Machine-learning estimates, not calculations

compound; theory; remark; result
P4/mmm NbRu(101) on Fm-3m Ni(100); ML-r2SCAN+rVV10; -; work of separation (WoS) 4.89 J/m2
Cu2CdSnTe4(001)/Cu2ZnSiTe4(001) junction; ML-r2SCAN+rVV10; -; work of separation (WoS) 0.63 J/m2
C54-structured TiSi2(010) with an Ag(111) overlayer; ML-r2SCAN+rVV10; this method has passed no lab check, and failed one on pairs that react; interfacial cleavage energy 2.13 J/m2
AgAlTe2(110)/InSbS3(001) junction; ML-r2SCAN+rVV10; -; work of separation (WoS) 0.32 J/m2
R-3m RbHoSe2(10-14) on F-43m TiNiSn(110); ML-r2SCAN+rVV10; -; work of separation (WoS) 1.12 J/m2
rutile-structured TiO2(100) with a RuAl(110) overlayer; ML-r2SCAN+rVV10; this method failed a lab check: a work of adhesion's change between two substrates; interfacial cleavage energy 1.27 J/m2
I4/mmm In(101) on Fm-3m Co(111); ML-r2SCAN+rVV10; -; work of separation (WoS) 2.39 J/m2
Pd(111)/Mo(110) junction; ML-r2SCAN+rVV10; -; work of separation (WoS) 5.11 J/m2
TaO2(110)/SrZnO2(001) junction; ML-r2SCAN+rVV10; this method failed a lab check: work of separation; work of separation (WoS) 1.91 J/m2
hexagonal NbN(10-10)/CoGe2(111) junction; ML-r2SCAN+rVV10; -; work of separation (WoS) 1.45 J/m2
ScRh3(110)/HfC(100) junction; ML-r2SCAN+rVV10; -; work of separation (WoS) 3.18 J/m2
RbCl(100)/TeO2(100) junction; ML-r2SCAN+rVV10; -; work of separation (WoS) 0.35 J/m2
Pm-3m HfIr3(100) on P-4m2 AlInP2(112) [zincblende (110)]; ML-r2SCAN+rVV10; this method failed a lab check: work of separation; work of separation (WoS) 4 J/m2
TaO2(110)/ZrH2(101) junction; ML-r2SCAN+rVV10; -; work of separation (WoS) 1.88 J/m2
Fm-3m PbS(111) on P42/mnm MgF2(101); ML-r2SCAN+rVV10; -; work of separation (WoS) 0.23 J/m2
ScPt(110)/Fe(100) junction; ML-r2SCAN+rVV10; -; work of separation (WoS) 3.2 J/m2